{"compound": "ErMg(111)/calcium magnesium nitride (0001)", "method": "ML-r2SCAN+rVV10 with HSE06 band edges", "remark": "this method failed a lab check; 4f levels left out", "Ec − EF at the interface [eV]": 1.2}
{"compound": "Fd-3m LaRh2(111) on P63/mmc BN(0001)", "method": "ML-r2SCAN+rVV10 with HSE06 band edges", "remark": "this method failed a lab check", "Ec − EF at the interface [eV]": 1.5}
{"compound": "Pm-3m ScPd3(100) on P21/c HfO2(111)", "method": "ML-r2SCAN+rVV10 with HSE06 band edges", "remark": "this method failed a lab check", "Ec − EF at the interface [eV]": 1.6}
{"compound": "tungsten mononitride (10-12)/magnesium silicon arsenide (110)", "method": "ML-r2SCAN+rVV10 with HSE06 band edges", "remark": "this method failed a lab check", "Ec − EF at the interface [eV]": 0.7}
{"compound": "SrHg(100)/cubic carbon(111), fit 2", "method": "ML-r2SCAN+rVV10 with HSE06 band edges", "remark": "this method failed a lab check", "Ec − EF at the interface [eV]": 4.1}
{"compound": "SmRh(110)/thallium indium disulfide (0001)", "method": "ML-r2SCAN+rVV10 with HSE06 band edges", "remark": "this method failed a lab check; 4f levels left out", "Ec − EF at the interface [eV]": -0.3}
{"compound": "osmium(10-11)/gadolinium scandate (100)", "method": "ML-r2SCAN+rVV10 with HSE06 band edges", "remark": "this method failed a lab check; 4f levels left out", "Ec − EF at the interface [eV]": 2.8}
{"compound": "Ti3AlN(100)/yttrium fluoride (010)", "method": "ML-r2SCAN+rVV10 with HSE06 band edges", "remark": "this method failed a lab check", "Ec − EF at the interface [eV]": 2.8}
{"compound": "SrAg5(0001)/calcium tungstate (001)", "method": "ML-r2SCAN+rVV10 with HSE06 band edges", "remark": "this method failed a lab check", "Ec − EF at the interface [eV]": 0.6}
{"compound": "LaZn5(10-10)/SiGe(110)", "method": "ML-r2SCAN+rVV10 with HSE06 band edges", "remark": "this method failed a lab check", "Ec − EF at the interface [eV]": 0.7}
{"compound": "TiRu(100)/cubic copper(I) iodide (100), fit 4", "method": "ML-r2SCAN+rVV10 with HSE06 band edges", "remark": "this method failed a lab check", "Ec − EF at the interface [eV]": 1.6}
{"compound": "Fm-3m ThGe(100) on R3m GeTe(11-20)", "method": "ML-r2SCAN+rVV10 with HSE06 band edges", "remark": "this method failed a lab check", "Ec − EF at the interface [eV]": 0.6}
{"compound": "molybdenum disilicide (001)/InGaN2(100) [wurtzite (11-20)]", "method": "ML-r2SCAN+rVV10 with HSE06 band edges", "remark": "this method failed a lab check", "Ec − EF at the interface [eV]": -0.3}
{"compound": "diplatinum silicide (101)/aluminum fluoride (01-12)", "method": "ML-r2SCAN+rVV10 with HSE06 band edges", "remark": "this method failed a lab check", "Ec − EF at the interface [eV]": 2.3}
{"compound": "neodymium monoselenide (100)/perovskite TmScO3(101)", "method": "ML-r2SCAN+rVV10 with HSE06 band edges", "remark": "this method failed a lab check; 4f levels left out", "Ec − EF at the interface [eV]": 1.8}
{"compound": "Imma BaAg2(121) on I41/amd GdVO4(100)", "method": "ML-r2SCAN+rVV10 with HSE06 band edges", "remark": "this method failed a lab check; 4f levels left out", "Ec − EF at the interface [eV]": 0.3}
{"compound": "erbium(0001)/zinc metatitanate (0001)", "method": "ML-r2SCAN+rVV10 with HSE06 band edges", "remark": "this method failed a lab check; 4f levels left out", "Ec − EF at the interface [eV]": 0.6}
{"compound": "lead(110)/magnesium orthogermanate (110), fit 2", "method": "ML-r2SCAN+rVV10 with HSE06 band edges", "remark": "this method failed a lab check", "Ec − EF at the interface [eV]": 1.8}
{"compound": "iron platinum (001)/Ba2ZrO4(001)", "method": "ML-r2SCAN+rVV10 with HSE06 band edges", "remark": "this method failed a lab check", "Ec − EF at the interface [eV]": 0.7}
{"compound": "Fd-3m LaRh2(111) on P63/m Ba4Ta2O9(0001)", "method": "ML-r2SCAN+rVV10 with HSE06 band edges", "remark": "this method failed a lab check", "Ec − EF at the interface [eV]": 0.9}
{"compound": "HfRu(110)/cesium lead chloride (100)", "method": "ML-r2SCAN+rVV10 with HSE06 band edges", "remark": "this method failed a lab check", "Ec − EF at the interface [eV]": 0.6}
{"compound": "CoPt(001)/cubic carbon(100), fit 4", "method": "ML-r2SCAN+rVV10 with HSE06 band edges", "remark": "this method failed a lab check", "Ec − EF at the interface [eV]": 4.4}
{"compound": "aluminum(110)/SrZn2P2(0001)", "method": "ML-r2SCAN+rVV10 with HSE06 band edges", "remark": "this method failed a lab check", "Ec − EF at the interface [eV]": 0.7}
{"compound": "Ta2Ni(211)/Ca3GeO(110)", "method": "ML-r2SCAN+rVV10 with HSE06 band edges", "remark": "this method failed a lab check", "Ec − EF at the interface [eV]": 0.6}